Estimates for ideal, clean interfaces

{"formula": "PrCd (111)/VIr3 (110) junction", "xc": "estimated r2SCAN+rVV10", "interface separation energy [J m-2]": 4}
{"formula": "Pnma Ni2Si(001) on Fm-3m LaMg3(100)", "xc": "estimated r2SCAN+rVV10", "interface separation energy [J m-2]": 3}
{"formula": "I4mm BaSrTi2O6(110) [perovskite (100)] on Fddd RuAl2(001)", "xc": "estimated r2SCAN+rVV10", "interface separation energy [J m-2]": 1.6}
{"formula": "Nb2Se (001)/ruthenium dioxide (101) junction", "xc": "estimated r2SCAN+rVV10", "interface separation energy [J m-2]": 2.1}
{"formula": "gadolinium tantalate (010)/RbTmS2 (0001) junction", "xc": "estimated r2SCAN+rVV10", "interface separation energy [J m-2]": 0.3}
{"formula": "I-42d CuGaTe2(110) on F-43m LiAlSi(110)", "xc": "estimated r2SCAN+rVV10", "interface separation energy [J m-2]": 1.4}
{"formula": "nickel monoaluminide (110) bonded to baddeleyite-type hafnium oxide (−111)", "xc": "estimated r2SCAN+rVV10", "remark": "this method failed a lab check: a work of adhesion's change between two substrates", "work of interfacial separation per unit area [J m-2]": 1}
{"formula": "chromium aluminum carbide (0001)/calcium iodide (0001) junction", "xc": "estimated r2SCAN+rVV10", "remark": "this method failed a lab check: work of separation", "interface separation energy [J m-2]": 0.2}
{"formula": "Ni3Ge (100)/lutetium (10-10) junction", "xc": "estimated r2SCAN+rVV10", "interface separation energy [J m-2]": 4.6}
{"formula": "LaCu2 (10-10)/Cu2CdSiTe4 (110) junction", "xc": "estimated r2SCAN+rVV10", "remark": "this method failed a lab check: work of separation", "interface separation energy [J m-2]": 2}
{"formula": "Sr3BiN (100)/t-ZrO2 (100) junction", "xc": "estimated r2SCAN+rVV10", "interface separation energy [J m-2]": 1.5}
{"formula": "calcium (111) bonded to molybdenum dioxide (100)", "xc": "estimated r2SCAN+rVV10", "remark": "this method has passed no lab check, and failed one on pairs that react", "work of interfacial separation per unit area [J m-2]": 2.6}
{"formula": "dititanium oxide (0001)/Ba3SnO (110) junction", "xc": "estimated r2SCAN+rVV10", "interface separation energy [J m-2]": 1.3}
{"formula": "R3m MoS2(0001) on P4/nmm ThOS(001)", "xc": "estimated r2SCAN+rVV10", "interface separation energy [J m-2]": 0.3}
{"formula": "P63/mcm Ta5N6(0001) on P-3m1 Ta2C(10-10)", "xc": "estimated r2SCAN+rVV10", "interface separation energy [J m-2]": 4.5}
{"formula": "gallium phosphide (111)B/lithium iodide (111) junction", "xc": "estimated r2SCAN+rVV10", "interface separation energy [J m-2]": 0.6}
{"formula": "Fm-3m NiO(100) on Fm-3m NaI(100)", "xc": "estimated r2SCAN+rVV10", "interface separation energy [J m-2]": 0.4}
{"formula": "barium hydride chloride (001)/cubic hafnium oxide (111) junction", "xc": "estimated r2SCAN+rVV10", "interface separation energy [J m-2]": 0.4}
{"formula": "barium peroxide (001)/yttrium oxyfluoride (0001) junction", "xc": "estimated r2SCAN+rVV10", "interface separation energy [J m-2]": 0.4}
{"formula": "PdCu3 (111)/nickel carbide (01-12) junction", "xc": "estimated r2SCAN+rVV10", "interface separation energy [J m-2]": 3.9}
{"formula": "Cmcm Pd3S(111) on Cmcm ScGe(010)", "xc": "estimated r2SCAN+rVV10", "interface separation energy [J m-2]": 3.2}
{"formula": "Cs2P3 (100)/rhodium(III) oxide (001) junction", "xc": "estimated r2SCAN+rVV10", "interface separation energy [J m-2]": 1.1}
{"formula": "palladium silicide (11-21)/La4Ti3O12 (0001) junction", "xc": "estimated r2SCAN+rVV10", "remark": "this method failed a lab check: work of separation", "interface separation energy [J m-2]": 1.2}
{"formula": "tungsten carbide (10-10)/FeAl6 (001) junction", "xc": "estimated r2SCAN+rVV10", "interface separation energy [J m-2]": 3.5}